Surrogate-model predictions for materials that may not exist (not calculations).

| Compound | Space group | Method | Ideal solar cell efficiency η (thickness L = 0.5 μm, direct absorption) [%] |
|---|---|---|---|
| BeF<sub>6</sub>TlY | P2<sub>1</sub>/m, no. 11 | ML-r²SCAN shifted to the HSE06 gap | 0 |
| Br<sub>15</sub>CdCs<sub>5</sub>OsPb<sub>2</sub> | P-3m1, no. 164 | ML-r²SCAN+rVV10 shifted to the HSE06 gap | 19 |